# Properties predicted by machine learning (not calculations)

Bi2 Sn2 Sr1 (space group R-3m, no. 166), (01-18) surface plane by ML-RPBE => RPBE E_ad(OH) -0.40 eV
Ca6 Si4 Zr1 (space group P-43m, no. 215), (110) surface plane by an ML model of the study of adsorption in HSE06 (starting from r2SCAN's structures) => HSE06 ΔE_ads(C) 2.64 eV
Cs3 N3 Tc1 (space group C2/m, no. 12), (001) surface plane by ML-RPBE => adsorption energy of atomic oxygen at the GGA-RPBE level 0.24 eV
Ba1 Ga2 O4 (space group P2_1/c, no. 14), (100) surface plane by ML-DFT (r2SCAN) => *CO adsorption energy ΔE from r2SCAN -0.62 eV
Al12In8Si5 (space group R-3m), (11-23) surface by an ML model of the study of adsorption in HSE06 (starting from r2SCAN's structures) => HSE06 ΔE_ads(H) -0.07 eV
F3 Se4 (space group R-3m, no. 166), (0001) surface plane by an ML model of the study of adsorption in HSE06 (starting from r2SCAN+rVV10's structures) => energy of adsorption of CO from the Heyd–Scuseria–Ernzerhof (HSE06) functional -0.03 eV
Bi3 Sb3 Zr10 (space group P-62m, no. 189), (0001) surface plane by ML-RPBE => adsorption energy of atomic oxygen at the GGA-RPBE level -2.82 eV
Au1 Pt2 Zn4 (space group R-3m, no. 166), (0001) surface plane by ML-RPBE => RPBE E_ad(CO) -0.50 eV
Sc2Mo3N5 (space group Cmcm), (001) surface by ML-DFT (r2SCAN) => DFT-r2SCAN adsorption energy of atomic fluorine -2.17 eV
Ir6 Ni6 Zn1 (space group Im-3, no. 204), (310) surface plane by an ML model of the study of adsorption in HSE06 (starting from r2SCAN's structures) => HSE06 ΔE_ads(Cl) -1.37 eV
Cd3 Na1 O6 Ru1 (space group R-3c, no. 167), (11-20) surface plane by an ML model of the study of adsorption in HSE06 (starting from r2SCAN's structures) => HSE06 ΔE_ads(H) -1.21 eV
Ga1 La1 O3 (space group P6_3cm, no. 185), (11-20) surface plane by ML-RPBE => adsorption energy of atomic hydrogen at the GGA-RPBE level 0.65 eV
S2 Se1 Si2 (space group Cmc2_1, no. 36), (150) surface plane by ML-RPBE => adsorption energy of atomic nitrogen at the GGA-RPBE level 0.85 eV
Ir1 Ni2 Zn1 (space group Cmmm, no. 65), (111) surface plane by ML-RPBE => adsorption energy of atomic nitrogen at the GGA-RPBE level -0.06 eV
Y6ZnSe3S2 (space group C2/m), (10-1) surface by ML-RPBE => adsorption energy of atomic hydrogen at the GGA-RPBE level -0.16 eV
Sn1 Te3 Ti1 (space group Pnma, no. 62), (102) surface plane by ML-DFT (r2SCAN) => DFT-r2SCAN adsorption energy of atomic hydrogen 0.53 eV
Cd1 N2 Ti3 (space group P6_3/mmc, no. 194), (0001) surface plane by an ML model of the study of adsorption in HSE06 (starting from r2SCAN's structures) => energy of adsorption of CO from the Heyd–Scuseria–Ernzerhof (HSE06) functional -2.98 eV
Ga1 Ge1 Tm2 (space group P2_1/m, no. 11), (10-1) surface plane by an ML model of the study of adsorption in HSE06+D4 (starting from r2SCAN+rVV10's structures) => ΔE_ads of O (HSE06-D4) -1.62 eV
Cs2K4Zn2O5 (space group C2/m), (110) surface by ML-DFT (r2SCAN) => DFT-r2SCAN adsorption energy of atomic oxygen 1.56 eV
Mn1 N3 Sr1 (space group Cmcm, no. 63), (010) surface plane by an ML model of the study of adsorption in HSE06+D4 (starting from r2SCAN's structures) => adsorption energy E_ads of CO calculated using HSE06 with the D4 dispersion correction -0.90 eV
Ca2 N2 Zr1 (space group P-3m1, no. 164), (11-20) surface plane by ML-RPBE => adsorption energy of atomic carbon at the GGA-RPBE level 2.67 eV
As2 Sb2 Ti3 Zr1 (space group P3m1, no. 156), (10-12) surface plane by ML-RPBE => adsorption energy of atomic nitrogen at the GGA-RPBE level -1.10 eV
BaGeMoO5 (space group C2/c), (12-1) surface by an ML model of the study of adsorption in HSE06+D4 (starting from r2SCAN's structures) => ΔE_ads of O (HSE06-D4) -0.41 eV
Si1 Sn1 Zr1 (space group P4/nmm, no. 129), (001) surface plane by ML-RPBE => adsorption energy of atomic hydrogen at the GGA-RPBE level 0.09 eV